Estimated by a model fitted to DFT

LaRh (010)/lanthanum oxysulfide (0001) stack by surrogate r2SCAN+rVV10 (remark: this method failed a lab check: work of separation) -> ideal work of separation 0.84 J m-2
TiTc (111)/molybdenum (100) stack by surrogate r2SCAN+rVV10 -> ideal work of separation 5.65 J m-2
triiron silicide (111)/scandium antimonide (100) stack by surrogate r2SCAN+rVV10 -> ideal work of separation 2.08 J m-2
potassium fluoride (100)/dicalcium germanide (001) stack by surrogate r2SCAN+rVV10 -> ideal work of separation 0.45 J m-2
Cd(0001) on LiGaO2(100) (β-NaFeO2 structure) by surrogate r2SCAN+rVV10 (remark: this method failed a lab check: a work of adhesion's change between two substrates) -> ideal work of separation 1.12 J m-2
niobium (100)/lithium antimonide (100) stack by surrogate r2SCAN+rVV10 (remark: this method failed a lab check: work of separation) -> ideal work of separation 1.44 J m-2
ThGe (100)/titanium dioxide (100) (P4$_2$/mnm) stack by surrogate r2SCAN+rVV10 (remark: this method failed a lab check: work of separation) -> ideal work of separation 1.11 J m-2
MgAg (100)/Cd$_2$GeAs$_4$ (001) stack by surrogate r2SCAN+rVV10 (remark: this method failed a lab check: work of separation) -> ideal work of separation 1.09 J m-2
C2/m Ni3Sn4(20-1) on Fm-3m NdS(100) by surrogate r2SCAN+rVV10 -> ideal work of separation 1.56 J m-2
P63/mmc Ti2InN(0001) on P42/mnm MgF2(101) by surrogate r2SCAN+rVV10 (remark: this method failed a lab check: work of separation) -> ideal work of separation 1.22 J m-2
I4/mmm SrGa4(101) on R-3m As(0001) by surrogate r2SCAN+rVV10 -> ideal work of separation 0.75 J m-2
lanthanum monoselenide (100)/CaNb$_2$O$_4$ (100) stack by surrogate r2SCAN+rVV10 (remark: this method failed a lab check: work of separation) -> ideal work of separation 0.94 J m-2
ThRh$_3$ (111)/Mg$_3$Nb$_6$O$_{11}$ (0001) stack by surrogate r2SCAN+rVV10 (remark: this method failed a lab check: work of separation) -> ideal work of separation 2.3 J m-2
terbium monotelluride (100)/iron(II,III) oxide (100) stack by surrogate r2SCAN+rVV10 -> ideal work of separation 2.1 J m-2
Cmcm YGe(001) on P63/mmc GaS(0001) by surrogate r2SCAN+rVV10 (remark: this method failed a lab check: work of separation) -> ideal work of separation 0.61 J m-2
K$_2$HgO$_2$ (001)/yttrium chromite (001) stack by surrogate r2SCAN+rVV10 -> ideal work of separation 0.48 J m-2
film of titanium (0001) on orthorhombic perovskite-type sodium tantalate (001) by surrogate r2SCAN+rVV10 (remark: this method failed a lab check: a work of adhesion's change between two substrates) -> ideal work of separation 2.64 J m-2
lithium (110)/zinc silicon nitride (010) stack by surrogate r2SCAN+rVV10 (remark: this method failed a lab check: work of separation) -> ideal work of separation 1.81 J m-2
zirconium silicon selenide (001)/ZrPtGe (100) stack by surrogate r2SCAN+rVV10 -> ideal work of separation 1.89 J m-2
Hf$_5$Al$_3$N (0001)/hafnium (0001) stack by surrogate r2SCAN+rVV10 -> ideal work of separation 3.91 J m-2
boron arsenide (110)/xenon (100) stack by surrogate r2SCAN+rVV10 -> ideal work of separation 0.17 J m-2
Pnma PdSi(011) on P4/nmm ZrS(001) by surrogate r2SCAN+rVV10 -> ideal work of separation 1.02 J m-2
hexagonal cobalt (0001)/thallium chloride (110) stack by surrogate r2SCAN+rVV10 (remark: this method failed a lab check: work of separation) -> ideal work of separation 0.91 J m-2
Pnma TiB(001) on P-3m1 Sm2O2S(01-11) by surrogate r2SCAN+rVV10 (remark: this method failed a lab check: work of separation) -> ideal work of separation 2.13 J m-2
tantalum dioxide (100)/silver subfluoride (10$\bar{1}$0) stack by surrogate r2SCAN+rVV10 -> ideal work of separation 1.52 J m-2
HfW$_2$ (100)/thorium monoselenide (100) stack by surrogate r2SCAN+rVV10 -> ideal work of separation 2.54 J m-2
magnesium tetraboride (100)/magnesium telluride (10$\bar{1}$0) stack by surrogate r2SCAN+rVV10 -> ideal work of separation 0.75 J m-2
Pbam Ru5Si3(100) on Pmn21 Cu2ZnSiS4(110) by surrogate r2SCAN+rVV10 (remark: this method failed a lab check: work of separation) -> ideal work of separation 1.72 J m-2
P63/mmc Ti2AlN(0001) on Fd-3m YRh2(111) by surrogate r2SCAN+rVV10 -> ideal work of separation 3.7 J m-2
rubidium hexachloroplumbate (110)/scandium aluminate (001) stack by surrogate r2SCAN+rVV10 -> ideal work of separation 0.56 J m-2
Pt3Sn(111) on Mo-ended Mo3Si(001) (A15 structure) by surrogate r2SCAN+rVV10 (remark: this method has passed no lab check, and failed one on pairs that react) -> ideal work of separation 3.6 J m-2
TiAlN$_2$ (001) [rock salt (100)]/AuSn (10$\bar{1}$0) stack by surrogate r2SCAN+rVV10 -> ideal work of separation 1.5 J m-2